Neural-network predictions for real and hypothetical materials (not simulated directly).

compound; symmetry; theory; result
C22H46N6S2; P-1; ML-DFT-r2SCAN; high-frequency dielectric constant 2.64
WCdMg2O6; P21; ML-r2SCAN and HSE06; high-frequency dielectric constant 4.04
RbMgPO4; P21; ML-DFT-HSE06; high-frequency dielectric constant 2.25
HgErKCl6; P312; ML-HSE06, on the structure from r2SCAN+rVV10; high-frequency dielectric constant (HSE06) 2.79
GeCl2; C2/m; ML-DFT-HSE06; high-frequency dielectric constant 4.19
C16H19NO2S; P-1; ML-DFT-HSE06; high-frequency dielectric constant 2.77
CoPtGa2O6; Pna21; ML-DFT-HSE06; high-frequency dielectric constant 4.85
Ba2Cu(PO4)2; C2/m; ML-DFT-HSE06; high-frequency dielectric constant 2.68